Machine-learning estimates, not calculations

| Crystal | Theory | Remark | Interfacial work of separation [J m-2] |
|---|---|---|---|
| hexagonal Be(10-10) with a CsCl-type TmTl(111) overlayer | surrogate r2SCAN+rVV10 | - | 2.24 |
| Al3Sc(111) coating on ZnO(11−20) | surrogate r2SCAN+rVV10 | this method failed a lab check: a work of adhesion's change between two substrates | 1.97 |
| P42/mnm TiO2(110) on Pbcm PbO(100) | surrogate r2SCAN+rVV10 | - | 0.37 |
| trigonal V6C5(0001) with a cubic HfRu(110) overlayer | surrogate r2SCAN+rVV10 | - | 4.81 |
| trigonal SrMg2N2(0001) with a bcc Nb(111) overlayer | surrogate r2SCAN+rVV10 | this method failed a lab check: work of separation | 2.19 |
| cubic Yb(110) with a rhombohedral Ni3Se2(10-11) overlayer | surrogate r2SCAN+rVV10 | - | 2.15 |
| Pnma Co2Si(100) on I4/mcm Mo5Ge3(100) | surrogate r2SCAN+rVV10 | - | 4.01 |
| rhombohedral GeTe(11-20) with a monoclinic Ta6S(001) overlayer | surrogate r2SCAN+rVV10 | this method failed a lab check: work of separation | 3.07 |
| hcp Os(10-10) with a fcc Pd(100) overlayer | surrogate r2SCAN+rVV10 | - | 5.01 |
| tetragonal TiAl(001) with a tetragonal NbPd3(112) overlayer | surrogate r2SCAN+rVV10 | - | 4.46 |
| P42/mnm MoO2(101) on C2/m TaTe2(20-1) | surrogate r2SCAN+rVV10 | - | 0.7 |
| P63mc PbI2(0001) on F-43m AlAs(111)A | surrogate r2SCAN+rVV10 | - | 0.26 |
| hexagonal Tc(0001) with a monoclinic MoO2(10-1) overlayer | surrogate r2SCAN+rVV10 | - | 3.31 |
| cubic In2O3(110) with a fcc Ag(100) overlayer | surrogate r2SCAN+rVV10 | this method failed a lab check: work of separation | 1.33 |
| Pm-3m YAg(111) on Immm Rb2PtS2(001) | surrogate r2SCAN+rVV10 | this method failed a lab check: work of separation | 0.38 |
| Cmcm NiB(110) on C2/m Ga2O3(100) | surrogate r2SCAN+rVV10 | this method failed a lab check: work of separation | 1.06 |